AlGaSb2(110) covered by YC2 by ML-r2SCAN with HSE06 band edges (remark: this method failed a lab check) → Schottky barrier to the conduction band 0.32 eV
3C-SiC(100) covered by TiSb by ML-r2SCAN with HSE06 band edges (remark: this method failed a lab check) → Schottky barrier to the conduction band 0.24 eV